# Output of a DFT surrogate (not first-principles results)

| Crystal | Symmetry | Functional | Density of states at the Fermi energy [per eV per atom] |
|---|---|---|---|
| Mg3CuZn12 | P4/mmm, tetragonal | ML-r²SCAN | 0.281 |
| Ba3NiPt2Ge3 | P-62m, hexagonal | ML-r²SCAN | 0.562 |
| CsLuAsWS3 | P4/mmm, tetragonal | ML-r2SCAN+rVV10 | 0.256 |
| Y6MoTa12 | R-3, rhombohedral | ML-r²SCAN | 1.17 |
| Sc2ZnBSbAs2 | Amm2, orthorhombic | ML-r²SCAN | 0.157 |
| SrAg2Ga2 | I4/mmm, tetragonal | ML-r²SCAN | 0.457 |
| Eu2Hf2Ti2Ga5 | Fm-3m, cubic | ML-r²SCAN | 0.640 |
| Ca2Mg2Mn6Ni3As8 | C2/m | ML-r²SCAN | 0.237 |